Learned estimates of DFT results for possibly hypothetical materials

Calculations on amorphous HfO$_2$ covered by crystalline V$_3$WN$_4$ with ML-r2SCAN (remark: a learned potential made the glass) yield an unrelaxed work of separation of 2.0 J/m^2.

With ML-r2SCAN, we obtain for crystalline Tc3Rh on amorphous ZrO2 (remark: a learned potential made the glass) an unrelaxed work of separation of 2.2 J/m^2.

With ML-r2SCAN, we obtain for amorphous SiO$_2$ covered by La$_3$Al (remark: a learned potential made the glass) an unrelaxed work of separation of 2.7 J/m^2.

Calculations on amorphous Al$_2$O$_3$ covered by NiLu with ML-r2SCAN (remark: a learned potential made the glass) yield an unrelaxed work of separation of 2.9 J/m^2.

Calculations on amorphous ZrO$_2$ covered by Tc$_3$Ti with ML-r2SCAN (remark: a learned potential made the glass) yield an unrelaxed work of separation of 3.2 J/m^2.

With ML-r2SCAN, we obtain for crystalline Ni3Ti on amorphous ZrO2 (remark: a learned potential made the glass) an unrelaxed work of separation of 3.5 J/m^2.

With ML-r2SCAN, we obtain for amorphous HfO$_2$ covered by crystalline W$_3$TaC$_4$, with 4.5 O/nm² at the interface (remark: a learned potential made the glass) an unrelaxed work of separation of 3.1 J/m^2.

With ML-r2SCAN, we obtain for amorphous Al$_2$O$_3$ covered by Os$_3$Sr (remark: a learned potential made the glass) an unrelaxed work of separation of 1.8 J/m^2.

Calculations on amorphous ZrO$_2$ covered by Be$_3$Sc with ML-r2SCAN (remark: a learned potential made the glass) yield an unrelaxed work of separation of 3.9 J/m^2.

Calculations on amorphous Al$_2$O$_3$ covered by HfSc with ML-r2SCAN (remark: a learned potential made the glass) yield an unrelaxed work of separation of 4.2 J/m^2.

Calculations on amorphous ZrO$_2$ covered by crystalline W$_3$YN$_4$ with ML-r2SCAN (remark: a learned potential made the glass) yield an unrelaxed work of separation of 2.3 J/m^2.

Calculations on largely disordered PdTi on amorphous ZrO2 with 4.5 O/nm² between them with ML-r2SCAN (remark: a learned potential made the glass) yield an unrelaxed work of separation of 4.3 J/m^2.

Calculations on amorphous ZrO$_2$ covered by crystalline HfZnC$_2$, with 2 O/nm² at the interface with ML-r2SCAN (remark: a learned potential made the glass) yield an unrelaxed work of separation of 4.0 J/m^2.

Calculations on amorphous ZrO$_2$ covered by CoTc with ML-r2SCAN (remark: a learned potential made the glass) yield an unrelaxed work of separation of 2.5 J/m^2.

Calculations on amorphous HfO$_2$ covered by BiPt, with 4.5 O/nm² at the interface with ML-r2SCAN (remark: a learned potential made the glass) yield an unrelaxed work of separation of 1.9 J/m^2.

Calculations on amorphous SiO$_2$ covered by Os$_3$Ir with ML-r2SCAN (remark: a learned potential made the glass) yield an unrelaxed work of separation of 0.8 J/m^2.

With ML-r2SCAN, we obtain for amorphous Al$_2$O$_3$ covered by crystalline Ru$_3$Ti, with 2 O/nm² at the interface (remark: a learned potential made the glass) an unrelaxed work of separation of 2.5 J/m^2.

With ML-r2SCAN, we obtain for AuBa on amorphous HfSiO4 with 4.5 O/nm² between them (remark: a learned potential made the glass) an unrelaxed work of separation of 2.0 J/m^2.

With ML-r2SCAN, we obtain for amorphous HfO$_2$ covered by largely disordered Be$_3$W (remark: a learned potential made the glass) an unrelaxed work of separation of 3.5 J/m^2.

With ML-r2SCAN, we obtain for amorphous ZrO$_2$ covered by Ru$_3$Al (remark: a learned potential made the glass) an unrelaxed work of separation of 2.3 J/m^2.

Calculations on amorphous HfO$_2$ covered by crystalline NbTaN$_2$ with ML-r2SCAN (remark: a learned potential made the glass) yield an unrelaxed work of separation of 1.5 J/m^2.

With ML-r2SCAN, we obtain for amorphous ZrO$_2$ covered by Y$_3$Au (remark: a learned potential made the glass) an unrelaxed work of separation of 4.4 J/m^2.

With ML-r2SCAN, we obtain for amorphous SiO$_2$ covered by Bi$_3$In (remark: a learned potential made the glass) an unrelaxed work of separation of 0.1 J/m^2.

Calculations on amorphous ZrO$_2$ covered by Ni$_3$Os, with 2 O/nm² at the interface with ML-r2SCAN (remark: a learned potential made the glass) yield an unrelaxed work of separation of 2.4 J/m^2.